Read every value below as a machine-learned estimate of what the stated method would give, not as a calculation or measurement. Some random noise has been added.

[ML-r2SCAN+rVV10] The relaxed separation work for the interface between CuZn(110) and K2NiF4-type Sr2TiO4(001) containing H at a coverage of 1/4 ML (remark: this method failed a lab check: a work of adhesion's change between two substrates) is 1.1 J/m2.
At the ML-HSE06 level, the sequential binding energy (energy with which the preformed neutral cluster holds one further neutral interstitial) for the defect in silicon made by adding a single Ta interstitial to a complex of one vacancy and three Be on adjoining lattice sites is 2.4 eV.
The table lists the ML-r2SCAN interfacial dopant segregation energy for the alpha-FeSi2/SiGe(001) interface with H at an interstitial site (remark: an idealized interface) as about -1.2 eV.
The pair binding energy (neutral charge states, negative if unbound) obtained with ML-HSE06 for one Pd atom in place of a host Si atom paired with the In_Si substitutional defect at nearest-neighbour distance in silicon is 1.21 eV.
Checked the ML-HSE06 neutral-pair binding energy for Fe occupying one Ga site immediately neighbouring substitutional C on the O site in Ga2O3 (C2/m) and got 0.9 eV.
Here the interface segregation energy (lowest-energy interface site minus semiconductor bulk site) for the Sb_Si substitutional defect at the VSi2/Si(110) interface (remark: an idealized interface) is given by ML-r2SCAN as about -1.5 eV.
The segregation energy per atom (most stable interface position minus a position inside the semiconductor) obtained with ML-r2SCAN for a single Cl interstitial placed at the Pb-on-Si(111) interface (remark: an idealized interface) is -4.2 eV.
In this work, the pair dissociation energy (energy needed to split the neutral pair into isolated neutral defects) for one Fe atom in place of a host Si atom in the first coordination shell of substitutional La on the Si site in SiGe, ordered as zinc blende (the real alloy is random) at the ML-HSE06 level is 0.9 eV.
[ML-r2SCAN] The segregation energy (negative when the best interface site is more stable than a site inside the semiconductor) for Zr at an interstitial site at the boundary between Si(001) and a film of amorphous ErLaO3 (remark: an idealized interface; a learned potential made the glass) is -5.3 eV.
The ML-r2SCAN+rVV10 prediction for the interfacial work of separation (both surfaces relaxed, impurity retained by the one that binds it more strongly) of the interface between Ta(110) and orthorhombic perovskite-type YAlO3(100) containing 2.6 Cl atoms per square nanometre (remark: this method failed a lab check: a work of adhesion's change between two substrates) is about 1.14 J/m2.
Applied to the Pd interstitial at the boundary between Si(111) and a film of RhGa (remark: an idealized interface), ML-r2SCAN gives the bulk-to-interface segregation energy as -1.3 eV.
For the As_Ge substitutional defect located at the Ge(111)/Ru2Si boundary (remark: an idealized interface), the segregation energy (minimum dopant energy over interface sites minus its energy within the semiconductor) at the ML-r2SCAN level of theory is -1.07 eV.
In the case of the complex formed when interstitial Ti joins a vacancy decorated with four Ga on adjacent substitutional sites in silicon, the capture energy (drop in energy on adding one neutral interstitial to the neutral cluster) from ML-HSE06 is 2.21 eV.
Note that the ML-r2SCAN+rVV10 work of adhesion (energy per area to part the interface into relaxed surfaces, leaving the impurity where the energy is lower) for the Ag(111)-on-La2SiO5(-101) (X1 oxyorthosilicate structure) interface carrying 9.7 atoms/nm² of Si (remark: this method failed a lab check: a work of adhesion's change between two substrates) is about 0.8 J/m2.
